1. a-As20Te18Se62 (at.%): an ML model of a learned potential mass density (ρ) 4.55 g/cc
2. a-Ge19Si9As16S56 (at.%): an ML model of a learned potential mass density (ρ) 2.73 g/cc
3. a-(La2O3)0.37(SiO2)0.425(Sc2O3)0.205: an ML model of a learned potential mass density (ρ) 4.85 g/cc
4. a-Ga10Ge15Si7Se68 (at.%): an ML model of a learned potential mass density (ρ) 3.93 g/cc
5. a-(SiO2)0.582(Al2O3)0.266(TiO2)0.152: an ML model of a learned potential mass density (ρ) 2.54 g/cc
6. amorphous Si47Y35Al18 oxynitride with 31% N: an ML model of a learned potential mass density (ρ) 3.76 g/cc
7. amorphous Si51Te49: an ML model of a learned potential mass density (ρ) 4.04 g/cc
8. a-(SiO2)0.647(La2O3)0.198(TiO2)0.156: an ML model of a learned potential mass density (ρ) 3.90 g/cc
9. amorphous Si53Al47 oxynitride with 26% N: an ML model of a learned potential mass density (ρ) 2.73 g/cc
10. a-(SiO2)0.65(MgO)0.35: an ML model of a learned potential mass density (ρ) 2.44 g/cc
11. a-Ga16Ge21As16S47 (at.%): an ML model of a learned potential mass density (ρ) 3.62 g/cc
12. amorphous Si58Ti42 oxynitride with 7% N: an ML model of a learned potential mass density (ρ) 2.88 g/cc
13. amorphous Ga8As1S69Se22: an ML model of a learned potential mass density (ρ) 2.68 g/cc
14. a-Mg0.53Si0.47O0.766N0.469: an ML model of a learned potential mass density (ρ) 2.82 g/cc
15. a-Si0.4Ta0.3Ti0.16La0.14O1.243N0.558: an ML model of a learned potential mass density (ρ) 5.20 g/cc
16. a-Ga7Si29Sb30S34 (at.%): an ML model of a learned potential mass density (ρ) 3.76 g/cc
17. amorphous As95Sc5 oxide: an ML model of a learned potential mass density (ρ) 3.52 g/cc
18. amorphous Al40Y34Ge26 oxide: an ML model of a learned potential mass density (ρ) 4.02 g/cc
19. amorphous Sb70Y30 oxynitride with 40% N: an ML model of a learned potential mass density (ρ) 5.22 g/cc
20. a-As13Sb73Te14 (at.%): an ML model of a learned potential mass density (ρ) 5.94 g/cc
21. amorphous Sb22Ge17Se27S34: an ML model of a learned potential mass density (ρ) 4.00 g/cc
22. amorphous As75Sr25 oxide: an ML model of a learned potential mass density (ρ) 3.89 g/cc
23. amorphous Ge28Si11Ga6Te26S29: an ML model of a learned potential mass density (ρ) 3.94 g/cc
24. a-Si61As8Sb31 (at.%): an ML model of a learned potential mass density (ρ) 4.38 g/cc
25. a-(Al2O3)0.34(SiO2)0.611(La2O3)0.049: an ML model of a learned potential mass density (ρ) 2.83 g/cc
26. amorphous Ge18S82: an ML model of a learned potential mass density (ρ) 2.22 g/cc
27. a-As19Sb7Te39Se35 (at.%): an ML model of a learned potential mass density (ρ) 5.10 g/cc
28. a-Si19As34Sb10Se15S22 (at.%): an ML model of a learned potential mass density (ρ) 3.47 g/cc
29. amorphous Ge13Sb5S82: an ML model of a learned potential mass density (ρ) 2.42 g/cc
30. a-Ga8Ge11As13S68 (at.%): an ML model of a learned potential mass density (ρ) 2.71 g/cc
31. a-Ga4Si11S85 (at.%): an ML model of a learned potential mass density (ρ) 1.93 g/cc
32. a-Si0.63Sr0.22Ta0.15O0.927N0.618: an ML model of a learned potential mass density (ρ) 4.07 g/cc